Estimates, from a fitted model

For each compound: ML-estimated highest Raman-active frequency [cm⁻¹]; ML-estimated bulk modulus B [GPa]; ML-estimated formation energy [eV/atom]; ML-estimated Debye temperature θ_D [kelvins]
lithium silver nitride (LiAgN₂) (P6̄m2), 1300 48.5 0.16 291
lanthanum thallium sulfide (LaTlS₂), 240 39.9 -1.71 195
F₂, 1100 4.01 -0.22 157
CeSeBr (P3m1), 200 41.6 -2.25 201
GeTa₄S₈, 440 82 -1.10 293
MgFePt, 290 127 -0.44 279
ytterbium yttrium ruthenium oxide (Yb₂YRuO₆), 670 166 -3.06 403
NaCdC0.8Te0.2O3F, 1400 64 -1.86 314
KInBr₂O₇, 820 23.1 -0.67 233
niobium dinitride, 840 337 -0.73 710
lithium cobalt oxide (Li₅CoO₄), 690 84 -1.90 623
praseodymium indium nitride (PrInN₂), 540 135 -0.90 379
cesium rubidium palladium carbide (Cs₁.₆Rb₀.₄PdC₂), 1800 28.9 -0.07 164
BaLi₂V₂GeF₁₈, 810 24.7 -3.01 285
CrSiSe₃ (R3̄), 560 42.6 -0.63 265
BaLaO3, 550 93 -3.21 312
Ca₂CsIO₆, 740 66 -2.00 337
rubidium sulfide (RbS₂), 530 14.1 -0.81 168
Na2WF6, 610 39.5 -2.84 299
yttrium potassium telluride (YKTe₂), 170 29.7 -1.61 200
V2S9, 560 16.4 -0.53 218
strontium nickel vanadium oxide (Sr₃NiV₂O₉), 870 120 -2.78 452
Pb₀.₄Sn₀.₄In₀.₁₈₈Cd₀.₀₁₂Te, 51 38.6 -0.34 173
Na₆HoZn₃Br₁₂Cl₃, 280 17.2 -1.72 164